* tetragonal Si5H4 (110) surface [I-42m]: ML-r2SCAN+rVV10 ionization energy 5.38 eV
* Sr3ZnPtO6 [R-3c]: ML-DFT-HSE06 ion-clamped dielectric constant 4.07